# A fitted model's guesses for materials that may not exist (not simulated directly)

We ran ML-r2SCAN+rVV10 shifted to the HSE06 gap on Na2UO2Cl4 (space group C2/m) and found that its energy at which direct absorption first reaches 1 per micrometre is 4.20 eV.
When La2YNb2 (space group P4/mbm) is calculated with ML-r²SCAN, the shear-wave speed c_s is 1.75 km s⁻¹.
When Mg2Be3Si4SnAs10 (space group I-4) is calculated with ML-r²SCAN, the refractive index is 3.14.
When CaCu2Sb2 (space group I4/mmm) is calculated with ML-r²SCAN, the density of states at the Fermi level is 0.315 per eV per atom.
When Pd2TiBi (space group C2/m) is calculated with ML-r²SCAN, the 11 component of the elastic stiffness tensor in Voigt notation is 152 GPa.
We ran ML-r²SCAN on Y6ZnSe5 (space group C2/m) and found that its interband contribution to ε_2 at 2 eV is 7.9.
When MgIrV (space group P4/nmm) is calculated with ML-r²SCAN, the ε″(633 nm) is 32.1.
We ran ML-r²SCAN on Sr2ZnSi2O7 (strontium zinc silicate) (space group P-421m) and found that its theoretical minimum κ_L is 1.27 W m⁻¹ K⁻¹.